Estimated by a model fitted to DFT

With ML-r²SCAN+rVV10, we obtain for orthorhombic CaAg(010) deposited on rutile-type RuO$_{2}$(101) a work of separation of 2.28 J/m².
With ML-r²SCAN+rVV10, we obtain for CrB-type NiB(010) deposited on rhombohedral UO$_{2}$F$_{2}$(0001) (remark: this method failed a lab check: work of separation) a work of separation of 0.48 J/m².
With ML-r²SCAN+rVV10, we obtain for cubic InSb(100) deposited on trirutile MgSb$_{2}$O$_{6}$(100) a work of separation of 0.77 J/m².
With ML-r²SCAN+rVV10, we obtain for trigonal TiS$_{2}$(0001) deposited on orthorhombic Al$_{4}$CO$_{4}$(110) a work of separation of 0.34 J/m².
Calculations on Cu3Au-type NbIr$_{3}$(100) deposited on cation-ordered rock-salt Li$_{3}$NbO$_{4}$(100) with ML-r²SCAN+rVV10 (remark: this method failed a lab check: work of separation) yield a work of separation of 1.57 J/m².
With ML-r²SCAN+rVV10, we obtain for Pnma TiB(001) on P6/mmm ZrB2(10-11) a work of separation of 3.76 J/m².
Calculations on P63/mmc Pm(0001) on Pnma Co2Si(100) with ML-r²SCAN+rVV10 yield a work of separation of 4.14 J/m².
Calculations on P4/nmm HfSiS(001) on Fm-3m ScS(100) with ML-r²SCAN+rVV10 yield a work of separation of 1.41 J/m².
Calculations on Pt3Sn(111) on Ti-ended Ti2SC(0001) (211 MAX structure) with ML-r²SCAN+rVV10 (remark: this method has passed no lab check, and failed one on pairs that react) yield a work of separation of 4.9 J/m².
Calculations on R-3m Bi4Se3(0001) on Fm-3m CoSi2(111) with ML-r²SCAN+rVV10 yield a work of separation of 0.78 J/m².
Calculations on CaCu5-type ThIr$_{5}$(10-10) deposited on orthorhombic Bi$_{2}$TeO$_{6}$(010) with ML-r²SCAN+rVV10 (remark: this method failed a lab check: work of separation) yield a work of separation of 3.37 J/m².
Calculations on B32 LiGa(110) deposited on cubic Mg$_{2}$Si(110) with ML-r²SCAN+rVV10 (remark: this method failed a lab check: work of separation) yield a work of separation of 1.6 J/m².
With ML-r²SCAN+rVV10, we obtain for L12 TmIn$_{3}$(110) deposited on ζ-Fe2N-type W$_{2}$C(111) a work of separation of 3.29 J/m².
With ML-r²SCAN+rVV10, we obtain for face-centered cubic Pt(111) deposited on tetragonal FePd(001) a work of separation of 5.08 J/m².
With ML-r²SCAN+rVV10, we obtain for Pm-3m YbIn(100) on P42/mnm GeO2(100) (remark: this method failed a lab check: work of separation) a work of separation of 2.4 J/m².
With ML-r²SCAN+rVV10, we obtain for tetragonal TaP(001) deposited on rhombohedral TlBiTe$_{2}$(01-12) (remark: this method failed a lab check: work of separation) a work of separation of 2.57 J/m².
With ML-r²SCAN+rVV10, we obtain for hexagonal WC(11-20) deposited on rhombohedral SrCN$_{2}$(11-20) (remark: this method failed a lab check: work of separation) a work of separation of 1.6 J/m².
With ML-r²SCAN+rVV10, we obtain for C49 ZrSi$_{2}$(021) deposited on hexagonal Tc(10-10) a work of separation of 3.95 J/m².
With ML-r²SCAN+rVV10, we obtain for rhombohedral PdCoO$_{2}$(0001) deposited on orthorhombic ScGe(010) a work of separation of 4.59 J/m².
With ML-r²SCAN+rVV10, we obtain for V(110) on CaMoO4(112) (scheelite structure) (remark: this method failed a lab check: a work of adhesion's change between two substrates) a work of separation of 2.24 J/m².
Calculations on body-centered cubic Ta(100) deposited on rhombohedral TlSbTe$_{2}$(10-14) with ML-r²SCAN+rVV10 (remark: this method failed a lab check: work of separation) yield a work of separation of 2.98 J/m².
Calculations on Cmcm YGe3(001) on Fm-3m Ac(100) with ML-r²SCAN+rVV10 yield a work of separation of 2.17 J/m².
Calculations on orthorhombic PdSi(011) deposited on orthorhombic IrSi(011) with ML-r²SCAN+rVV10 yield a work of separation of 3.64 J/m².
Calculations on tetragonal Mn$_{2}$Au(110) deposited on orthorhombic FeAl$_{3}$Si$_{2}$(110) with ML-r²SCAN+rVV10 yield a work of separation of 2.68 J/m².